| Compound | Symmetry | System | Method | Result |
|---|---|---|---|---|
| RbSc(HfO₃)₂ | C2/c | - | ML-r2SCAN meta-GGA | hole mass 3.9 m₀ |
| Ba | P6₃/mmc | dilute solid solution of tin | ML-r2SCAN meta-GGA | solution energy relative to the elemental solute -1.37 eV |